* In$_{2}$AsP–a-LaTaO$_{4}$ interface: ML-r2SCAN with hybrid band edges (remark: a learned potential made the glass; this method failed a lab check) conduction band offset (CBO, LaTaO$_{4}$ minus In$_{2}$AsP) 2.83 eV
* amorphous P0.6Ga0.4O2.1 on monolayer MoTe2: ML-r2SCAN with hybrid band edges (remark: a learned potential made the glass; this method failed a lab check) conduction band offset (CBO, P$_{0.6}$Ga$_{0.4}$O$_{2.1}$ minus MoTe$_{2}$) 1.24 eV
* Si–a-Zr$_{0.6}$La$_{0.4}$O$_{1.8}$ interface: ML-r2SCAN with hybrid band edges (remark: a learned potential made the glass; this method failed a lab check) conduction band offset (CBO, Zr$_{0.6}$La$_{0.4}$O$_{1.8}$ minus Si) 1.57 eV
* amorphous Ti1O1.71P0.19 on Si: ML-r2SCAN with hybrid band edges (remark: a learned potential made the glass; this method failed a lab check) conduction band offset (CBO, Ti$_{1}$O$_{1.71}$P$_{0.19}$ minus Si) 0.38 eV
* ML MoTe$_{2}$–a-Si$_{0.8}$Ti$_{0.2}$O$_{2}$ interface: ML-r2SCAN with hybrid band edges (remark: a learned potential made the glass; this method failed a lab check) conduction band offset (CBO, Si$_{0.8}$Ti$_{0.2}$O$_{2}$ minus MoTe$_{2}$) 1.14 eV
* GaN–a-Mg$_{0.6}$Nb$_{0.4}$O$_{1.16}$N$_{0.29}$ interface: ML-r2SCAN with hybrid band edges (remark: a learned potential made the glass; this method failed a lab check) conduction band offset (CBO, Mg$_{0.6}$Nb$_{0.4}$O$_{1.16}$N$_{0.29}$ minus GaN) 0.71 eV
* amorphous Si0.8Ga0.2O1.9 on monolayer WSe2: ML-r2SCAN with hybrid band edges (remark: a learned potential made the glass; this method failed a lab check) conduction band offset (CBO, Si$_{0.8}$Ga$_{0.2}$O$_{1.9}$ minus WSe$_{2}$) 1.34 eV
* ML MoS$_{2}$–a-In$_{0.5}$Sn$_{0.5}$O$_{1.27}$N$_{0.32}$ interface: ML-r2SCAN with hybrid band edges (remark: a learned potential made the glass; this method failed a lab check) conduction band offset (CBO, In$_{0.5}$Sn$_{0.5}$O$_{1.27}$N$_{0.32}$ minus MoS$_{2}$) -0.72 eV